About these data: all values are estimated by a machine-learned model of the named method and are neither calculated nor measured. Some random noise has been added.

Based on surrogate r2SCAN, the work of separation (relaxed, with the impurity staying on whichever surface gives the lower energy) for a film of Bi(0001) on Mo-terminated SrMoO3(001) (cubic perovskite type) with 10.0 atoms/nm² of Cl at the interface (remark: not checked against measurements) is estimated at 0.77 J/m^2.
If you need the total binding energy (energy released on assembling the neutral cluster from isolated neutral defects) for a vacant site bordered by one Sb and three Bi in substitutional positions in silicon, surrogate HSE06 gives 6.85 eV.
Based on surrogate HSE06, the association energy (positive if bound) for neutral pair from neutral constituents for $\mathrm{Al_{La}}$–$\mathrm{Zn_{La}}$ in hexagonal La$_2$O$_3$ is estimated at 1.1 eV.
Property: relaxed separation work; system: the Sn(100)/Ti-terminated Ti5Si3(0001) (Mn5Si3 type) junction incorporating an amount of Cl equivalent to 1.25 ML (remark: not checked against measurements); surrogate r2SCAN value: 0.0 J/m^2.
The surrogate r2SCAN result for the segregation energy (energy change on moving the dopant from inside the semiconductor to its most stable interface site) of B substituting for Ge sitting between the Sb film and the Ge(100) surface (remark: an idealized interface) is about -0.70 eV.
Surrogate r2SCAN+rVV10 puts the separation energy per unit area (after relaxation, impurity kept on the side that minimizes the energy) for BaO-terminated BaZrO3(001) (cubic perovskite type) covered first with 12.5 H atoms per square nanometre and then with Au(111) (remark: this method failed a lab check: a work of adhesion's change between two substrates) at 1.0 J/m^2.
With exchange and correlation described by surrogate r2SCAN, the segregation energy per dopant atom for a single Co interstitial at the interface of Ge(110) with an overlayer of Hf (remark: an idealized interface) is -2.32 eV.
In the case of Au(111) deposited over Ti at an areal density of 12.0 nm^-2 on B-terminated NbB2(0001) (aluminium diboride type) (remark: this method has passed no lab check, and failed one on pairs that react), the relaxed adhesion energy (work per area to split the interface, minimized over which surface keeps the impurity) from surrogate r2SCAN+rVV10 is 4.56 J/m^2.
Our surrogate HSE06 estimate of the binding energy of the complex (energy cost of separating the pair) for neutral pair from neutral constituents for an As–Al defect pair (As_{Ca}–Al_{Ca}) in cubic CaF2 is 1.2 eV.
Based on surrogate r2SCAN, the interface segregation energy for P occupying one Si site at the boundary between Si(111) and a film of YIn (remark: an idealized interface) is estimated at about -1.5 eV.
According to surrogate r2SCAN, the best-site segregation energy for the Pd interstitial at an interface site in the Pt (fcc)/Si(111) stack (remark: an idealized interface) equals about -3.0 eV.
The predicted pairing energy (neutral pair from neutral constituents, isolated defects minus complex) for a Co–Mn defect pair (Co_{i}–Mn_{i}) in InGaZnO4 (P2/m, No. 10, an ordered alloy), using surrogate HSE06, is about 1.0 eV.
The surrogate r2SCAN functional places the segregation energy per dopant atom for an extra H atom between lattice sites at the interface of Rh2Si (Co2Si type) on Si(110) (remark: an idealized interface) at -0.8 eV.
